Formula & Space group & Method & Predicted band gap in the presence of spin-orbit coupling [eV] \\
\hline
TlZnLaSe$_3$ & #62 & ML-HSE06 & 2.27 \\
Mg$_4$Pt$_2$GaGe & #187 & ML-r2SCAN & 0.00 \\
AgSn$_4$Se$_5$ & #87 & ML-r2SCAN+rVV10 & 0.00 \\
CaOs2 & Fd-3m & ML-r2SCAN & 0.00 \\
C8H4O8Pb2 & P-1 & ML-HSE06 & 4.54 \\
Ba$_2$Al$_3$Mo$_{10}$O$_{27}$ & #2 & ML-HSE06 & 1.47 \\
Ba$_8$TiPt$_2$Zn & #166 & ML-r2SCAN & 0.00 \\
CaFeInSn & #36 & ML-r2SCAN & 0.00 \\